Formula  Method  Remark  Interfacial work of separation [J m⁻²]
P-6m2 WN(0001) on F-43m ZnS(110)  ML-r2SCAN+rVV10  this method failed a lab check  2.52
P-62m Pd2Si(10-10) on Fm-3m LaN(100)  ML-r2SCAN+rVV10  this method failed a lab check  2.10
Pnma SrSnO3 (010)/P4/nmm ThOTe (001)  ML-r2SCAN+rVV10  this method failed a lab check  0.58
Fm-3m SrS (100)/Pm-3m PbTiO3 (100)  ML-r2SCAN+rVV10  this method failed a lab check  1.00
Fm-3m ThN (111)/P63/mmc ScTe (10-11)  ML-r2SCAN+rVV10  this method failed a lab check  2.13
P-6m2 MoP (10-10)/Pnnm NiSb2 (101)  ML-r2SCAN+rVV10  this method failed a lab check  1.46
P6/mmm HfB2 (10-11)/Cmcm Ta3N5 (001)  ML-r2SCAN+rVV10  this method failed a lab check  2.66
I4/mmm Y2BiO2 (103)/Pm-3m LaAlO3 (100), fit 3  ML-r2SCAN+rVV10  this method failed a lab check  1.87
Pnma IrSi (010)/Pm-3n V3Ge (110)  ML-r2SCAN+rVV10  this method failed a lab check  5.26
Pm-3m SrZrO3 (110)/C2/m SrBi2O4 (100)  ML-r2SCAN+rVV10  this method failed a lab check  0.55
P6422 TaSi2 (0001)/P6/mmm ScB2 (0001)  ML-r2SCAN+rVV10  this method failed a lab check  5.00
Fd-3m Pd13Te3 (110)/Fm-3m Cu (111)  ML-r2SCAN+rVV10  this method failed a lab check  2.94